Na2MgGe2Se6 [C2/m] by ML-r2SCAN+rVV10 => effective mass of electrons 0.58 m_0
Nb2CSe2 [P3m1] by ML-r2SCAN+rVV10 => enthalpy of formation -0.90 eV per atom
AuTlS2 [Cc] by ML-DFT-r2SCAN => enthalpy of formation -0.22 eV per atom
Ni5Bi3 [I4/mcm], (110) surface by ML-RPBE => E_ad of H using RPBE -0.33 eV
a-ZrO2–Sb3Hf interface by ML-DFT-r2SCAN (remark: a learned potential made the glass; this method failed a lab check) => effective work function 4.16 eV
(NH4)2TiCl6 [Pbcm] by ML-r2SCAN+rVV10 => hole effective mass m_p* 2.90 m_0
magnesium orthovanadate [Cmce] by an ML model of an optimally tuned hybrid with spin-orbit coupling => estimated VBM–CBM gap 6.12 eV
HfO5 [Cmcm] by ML-r2SCAN+rVV10 => estimated VBM–CBM gap 1.72 eV
Ga2GeS4 [Cccm] by ML-DFT-r2SCAN => estimated VBM–CBM gap 2.18 eV
Sr2TeZrO6 (311) [Fm-3m] by ML-r2SCAN+U => γ_surf 0.74 J/m^2
Nb4C3Ta [Fmm2] by ML-DFT-r2SCAN => shear modulus G 147 GPa
ZnGa2GeN4 [I-42m], N-site C (C_N) by ML-r2SCAN with HSE06 band edges (remark: further charges may be stable) => trap level E_t − E_v (+1/0) 0.06 eV